Task: estimate the ML-r²SCAN result for AlOs on top of a-ZrO2 (remark: a learned potential made the glass).
Answer: work of separation with slabs frozen at the interface geometry 2.73 J m-2

Q: What does ML-r²SCAN give for a GaMoTi(10-10) slab (#189)?
A: The vacuum work function is 4.27 eV.

Q: What does ML-r²SCAN give for the InGaAs2(110)–Nb3Ga2 interface?
A: The interface energy E_int is 0.98 J m-2.

Q: What does ML-HSE give for the (100) surface of V2O5 (C2/c) (from the bulk band edges)?
A: The ionization energy is 9.14 eV.

Q: What does ML-r2SCAN+rVV10 give for Na3Ag2Br5 (P-1)?
A: The rigidity modulus is 10.3 GPa.

Q: What does ML-r²SCAN give for amorphous Ti58As42 oxynitride with 14% N (remark: a learned potential made the glass)?
A: The formation energy E_f is -2.21 eV/atom.

Q: What does ML-r²SCAN give for ScGa7Al8As8P8 (P1)?
A: The E_f is -0.58 eV/atom.

Q: What does ML-r2SCAN with HSE06's shift give for amorphous P26.4Zr7.5O36.4N29.8 (remark: a learned potential made the glass; this method failed a lab check)?
A: The predicted Eg (Tauc) is 3.85 eV.

Task: estimate the ML-r²SCAN result for the Si(111)–Ti2Pd interface, with Sn segregated at the interface.
Answer: interface energy E_int 0.16 J m-2

Task: estimate the ML-r2SCAN+rVV10 result for amorphous arsenic-phosphorus-tellurium (40 at.% As, 8 at.% P and 52 at.% Te) (remark: a learned potential made the glass).
Answer: Young's modulus 20.4 GPa

Q: What does ML-r2SCAN+rVV10 give for Li2S2SiTe2Zn (#18)?
A: The E_f is -0.86 eV/atom.

Q: What does ML-r²SCAN give for AlO3Tl (#140)?
A: The E_f is -1.92 eV/atom.